{"formula": "Zn4YSr3", "sg": "P4/mmm", "xc": "ML-r²SCAN", "E_f [eV/atom]": -0.20}
{"formula": "amorphous Cu50B50 oxide", "xc": "ML-r²SCAN with HSE06's shift", "remark": "a learned potential made the glass; this method failed a lab check", "predicted band gap energy by the Tauc method [eV]": 4.07}